# Machine-learning estimates for known or invented materials (not simulated directly)

[ML-r²SCAN with HSE06 band edges] Pt3Si/β-Ga2O3(-201) Schottky contact (remark: this method failed a lab check): n-SBH = 0.47 eV
[ML-r²SCAN with HSE06 band edges] CuSe2/α-Ga2O3(0001) Schottky contact (remark: this method failed a lab check): n-SBH = 2.40 eV
[ML-r²SCAN with HSE06 band edges] TiSb2/InP(100) Schottky contact (remark: this method failed a lab check): n-SBH = 0.33 eV
[ML-r²SCAN with HSE06 band edges] Rh3Te2/AlGaN2(0001) Schottky contact (remark: this method failed a lab check): n-SBH = 1.28 eV
[ML-r²SCAN with HSE06 band edges] ErPt3/c-BN(001) Schottky contact (remark: this method failed a lab check; 4f levels left out): n-SBH = 3.79 eV
[ML-r²SCAN with HSE06 band edges] Rh on 6H-SiC(0001) (remark: this method failed a lab check): n-SBH = 1.70 eV
[ML-r²SCAN with HSE06 band edges] NbRh/ZnO(000-1) Schottky contact (remark: this method failed a lab check): n-SBH = 0.03 eV
[ML-r²SCAN with HSE06 band edges] ZrNi2Ga/AlN(10-10) Schottky contact (remark: this method failed a lab check): n-SBH = 2.62 eV
[ML-r²SCAN with HSE06 band edges] NiSi/AlGaN2(000-1) Schottky contact (remark: this method failed a lab check): n-SBH = 1.17 eV
[ML-r²SCAN with HSE06 band edges] TaSn2/GaSb(110) Schottky contact (remark: this method failed a lab check): n-SBH = 0.46 eV
[ML-r²SCAN with HSE06 band edges] Zr2Si/β-Ga2O3(001) Schottky contact (remark: this method failed a lab check): n-SBH = -0.05 eV
[ML-r²SCAN with HSE06 band edges] NbGe2/AlN(000-1) Schottky contact (remark: this method failed a lab check): n-SBH = 2.59 eV
[ML-r²SCAN with HSE06 band edges] YPb3/Si(111) Schottky contact, with segregated Se (remark: this method failed a lab check): n-SBH = 0.30 eV
[ML-r²SCAN with HSE06 band edges] Ni2Ga3/H-terminated diamond(100) Schottky contact (remark: this method failed a lab check): n-SBH = 4.91 eV
[ML-r²SCAN with HSE06 band edges] Nb5Si3/β-Ga2O3(-201) Schottky contact (remark: this method failed a lab check): n-SBH = 0.00 eV
[ML-r²SCAN with HSE06 band edges] NbCrN/Si(111) Schottky contact, with segregated Ir (remark: this method failed a lab check): n-SBH = 0.51 eV
[ML-r²SCAN with HSE06 band edges] Nb4N5/GaN(10-10) Schottky contact (remark: this method failed a lab check): n-SBH = 0.76 eV
[ML-r²SCAN with HSE06 band edges] ZrZn on Ga2AsP(001) (remark: this method failed a lab check): n-SBH = 0.90 eV
[ML-r²SCAN with HSE06 band edges] HfC on CdSe(000-1) (remark: this method failed a lab check): n-SBH = -0.05 eV
[ML-r²SCAN with HSE06 band edges] Pd5In3 on GaAs(110) (remark: this method failed a lab check): n-SBH = 0.70 eV
[ML-r²SCAN with HSE06 band edges] Ru/F-terminated diamond(110) Schottky contact (remark: this method failed a lab check): n-SBH = 1.27 eV
[ML-r²SCAN with HSE06 band edges] Mo3Ga/4H-SiC(000-1) Schottky contact (remark: this method failed a lab check): n-SBH = 1.57 eV
[ML-r²SCAN with HSE06 band edges] Pd3Sn on AlN(000-1) (remark: this method failed a lab check): n-SBH = 3.63 eV
[ML-r²SCAN with HSE06 band edges] La3In/β-Ga2O3(100) Schottky contact (remark: this method failed a lab check): n-SBH = 0.06 eV